Estimated by a model fitted to DFT

diamond-cubic silicon (space group Fd-3m, cubic), diffusion of the Ni_{Si}-V_{Si} complex, q=-2
functional: ML-predicted HSE06
migration barrier: 1.53 eV

HfZrO4 (space group Pc), Cd on Zr's site next to W on Hf's site, an ordered alloy
functional: ML-estimated HSE06
complex binding energy (energy cost of separating the pair) for EF at the CBM: -0.84 eV

monoclinic hafnium oxide, C–F defect pair (C_{Hf}–F_{O})
functional: ML-HSE06
complex binding energy (energy cost of separating the pair) for C_{Hf}^-2 + F_{O}^+1 -> (C_{Hf}–F_{O})^-1: 1.13 eV

diamond-cubic Ge (space group Fd-3m), Bi on Ge's site next to Te on Ge's site
functional: ML-HSE06
remark: shallow levels aren't counted
E_CBM - E(+3/+1): 0.51 eV

theta-Al2O3 (space group C2/m), vacancy of O next to interstitial Ni
functional: ML-estimated HSE06
complex binding energy (energy cost of separating the pair) for V_{O}^0 + Ni_{i}^0 -> (V_{O}–Ni_{i})^0: 0.91 eV

zinc-blende ZnTe (space group F-43m, cubic), diffusion of the C_{Te}-V_{Te} complex, q=0
functional: surrogate HSE06
migration barrier: 1.94 eV

HfSiO4 (hafnium silicate) (space group I41/amd, tetragonal), Ag–Be defect pair (Ag_{Si}–Be_{Hf})
functional: estimated HSE06
remark: shallow levels aren't counted
E_CBM - E(+2/+1): 7.16 eV

zinc-blende GaP (space group F-43m), Cu on Ga's site next to a vacancy of Ga
functional: ML-HSE06
remark: shallow levels aren't counted
E(−2/−3) - E_VBM: 1.25 eV